Output of a DFT surrogate for real and hypothetical materials.

La₆FeWAg₂ intermetallic [No. 148]
functional: ML-DFT-r2SCAN
wavelength of the reflectance dip: 498 nm

Ba₂Au₄Zn₃Sn intermetallic [No. 115]
functional: ML-DFT-r2SCAN
wavelength of the reflectance dip: 652 nm

NiPdPtGa intermetallic [No. 216]
functional: ML-DFT-r2SCAN
wavelength of the reflectance dip: 564 nm

Ca₇Pd₃Os₂ intermetallic [No. 65]
functional: ML-DFT-r2SCAN
wavelength of the reflectance dip: 466 nm

Si₂Ge₆Ir₃Pt₉ [No. 160]
functional: ML-DFT-r2SCAN
wavelength of the reflectance dip: 535 nm

W₂Ga₂Al₇ intermetallic [No. 12]
functional: ML-DFT-r2SCAN
wavelength of the reflectance dip: 592 nm

PuIr3B2 [P6/mmm]
functional: ML-DFT-r2SCAN
wavelength of the reflectance dip: 520 nm

PtAg5 [C2/m]
functional: ML-DFT-r2SCAN
wavelength of the reflectance dip: 478 nm

Ac₂BiAlF (actinium bismuth aluminum fluoride) [No. 119]
functional: ML-DFT-r2SCAN
wavelength of the reflectance dip: 556 nm

Sn₅NS₅ [No. 12]
functional: ML-DFT-r2SCAN
wavelength of the reflectance dip: 575 nm

Pt₄Ag₂In₂B (platinum silver indium boride) [No. 139]
functional: ML-DFT-r2SCAN
wavelength of the reflectance dip: 581 nm

Ca2RhSi3 [Fmmm]
functional: ML-DFT-r2SCAN
wavelength of the reflectance dip: 466 nm

LaMnCuGe₂ (lanthanum manganese copper germanide) [No. 119]
functional: ML-DFT-r2SCAN
wavelength of the reflectance dip: 571 nm

CoRh5Ir2 [I4/mmm]
functional: ML-DFT-r2SCAN
wavelength of the reflectance dip: 468 nm

Mg4Pt2Cu [P63mc]
functional: ML-DFT-r2SCAN
wavelength of the reflectance dip: 492 nm

ScRu₃Co₄ intermetallic [No. 176]
functional: ML-DFT-r2SCAN
wavelength of the reflectance dip: 495 nm

Chevrel phase NaMo₆S₈
functional: ML-DFT-r2SCAN
wavelength of the reflectance dip: 495 nm

YScPd₂ intermetallic [No. 123]
functional: ML-DFT-r2SCAN
wavelength of the reflectance dip: 416 nm

CaPd₄La₄ intermetallic [No. 87]
functional: ML-DFT-r2SCAN
wavelength of the reflectance dip: 448 nm

Sc₆AsS₅ [No. 12]
functional: ML-r²SCAN+rVV10
wavelength of the reflectance dip: 498 nm

Zr₃Cu₅ intermetallic [No. 123]
functional: ML-DFT-r2SCAN
wavelength of the reflectance dip: 513 nm

InCuAg intermetallic [No. 10]
functional: ML-DFT-r2SCAN
wavelength of the reflectance dip: 572 nm

YInFeSiIr3 [Pc]
functional: ML-DFT-r2SCAN
wavelength of the reflectance dip: 549 nm

GaPd4In [C2/m]
functional: ML-DFT-r2SCAN
wavelength of the reflectance dip: 452 nm

Y₂SiSb [No. 63]
functional: ML-DFT-r2SCAN
wavelength of the reflectance dip: 575 nm

Ba4Sn2Bi5 [I4/mmm]
functional: ML-r²SCAN+rVV10
wavelength of the reflectance dip: 473 nm

Mn₃V₃Ge₂B [No. 189]
functional: ML-DFT-r2SCAN
wavelength of the reflectance dip: 450 nm

Pd3Pt2IrZn3 [C2/c]
functional: ML-DFT-r2SCAN
wavelength of the reflectance dip: 517 nm

HfZr3Nb6In2 [Pmc21]
functional: ML-DFT-r2SCAN
wavelength of the reflectance dip: 438 nm

BaNiIn₄ intermetallic [No. 51]
functional: ML-DFT-r2SCAN
wavelength of the reflectance dip: 510 nm

Ni₃Rh₄Ge (nickel rhodium germanide) [No. 139]
functional: ML-DFT-r2SCAN
wavelength of the reflectance dip: 517 nm

MgAl₅O₈ (magnesium aluminum oxide) [No. 216]
functional: ML-DFT-r2SCAN
wavelength of the reflectance dip: 552 nm